Estimated by a model fitted to DFT

ML-r2SCAN+rVV10 predicts that R3m BaTiO₃(112̄0) on an I4/mmm Bi₂O₂Se(103) substrate has an interfacial work of separation of 1 J/m².

ML-r2SCAN+rVV10 predicts that Pnma ZrGe(001) on a Pnma Ir₃Si₄(100) substrate has an interfacial work of separation of 2.5 J/m².

ML-r2SCAN+rVV10 predicts that R3̄m KNdS₂(101̄1) on a P3̄m1 MgCl₂(0001) substrate has an interfacial work of separation of 0.2 J/m².

ML-r2SCAN+rVV10 predicts that P6₃/mmc Ti₂GaC(0001) on a C2/c SrAl₄O₇(100) substrate (remark: this method failed a lab check: work of separation) has an interfacial work of separation of 2.2 J/m².

ML-r2SCAN+rVV10 gives P6₃/mmc WSe₂(0001) on a P3̄m1 CaMg₂As₂(0001) substrate an interfacial work of separation of 0.4 J/m².

ML-r2SCAN+rVV10 gives P6₃/mmc MnSb(101̄0) on an Im3̄m Na(111) substrate an interfacial work of separation of 1.2 J/m².

ML-r2SCAN+rVV10 predicts that Pm3̄m NdCd(110) on a Pnnm RuAs₂(010) substrate (remark: this method failed a lab check: work of separation) has an interfacial work of separation of 2.2 J/m².

ML-r2SCAN+rVV10 gives Pnma Pt₂Ge₃(100) on a Pm3̄m HoRh(110) substrate an interfacial work of separation of 3.1 J/m².

ML-r2SCAN+rVV10 gives P4/nmm InBi(102) on a P6₃/mmc Os(0001) substrate an interfacial work of separation of 2.2 J/m².

ML-r2SCAN+rVV10 predicts that F4̄3m HfPdSn(110) on a F4̄3m AlSb(110) substrate has an interfacial work of separation of 2.3 J/m².

ML-r2SCAN+rVV10 gives Pbam Bi2Al4O9(001) on F-43m AlAs(110) an interfacial work of separation of 0.5 J/m².

ML-r2SCAN+rVV10 predicts that P4̄2₁c Pd₄Se(110) on a P4/mmm TiAl(101) substrate has an interfacial work of separation of 4.6 J/m².

ML-r2SCAN+rVV10 predicts that R32 Ni₃Se₂(101̄1) on a Fm3̄m NdTe(100) substrate has an interfacial work of separation of 1.3 J/m².

ML-r2SCAN+rVV10 gives Fm-3m Co2FeSi(100) on I-42m Cu2CdSnTe4(001) (remark: this method failed a lab check: work of separation) an interfacial work of separation of 1.6 J/m².

ML-r2SCAN+rVV10 predicts that Fm3̄m ScSe(100) on a R3̄m MgB₉N(0001) substrate (remark: this method failed a lab check: work of separation) has an interfacial work of separation of 1.4 J/m².

ML-r2SCAN+rVV10 gives P6/mmm YGa₂(101̄1) on a R3m BaTiO₃(112̄0) substrate (remark: this method failed a lab check: work of separation) an interfacial work of separation of 1.6 J/m².